Estimated by a model fitted to DFT

- VH$_{2}$(111) [Fm$\bar{3}$m]/PdCu$_{3}$(110) [Pm$\bar{3}$m] stack: surrogate r2SCAN+rVV10 work of separation 2.6 J/m²
- Pt(100) [Fm$\bar{3}$m]/Ag(110) [Fm$\bar{3}$m] stack: surrogate r2SCAN+rVV10 work of separation 3.3 J/m²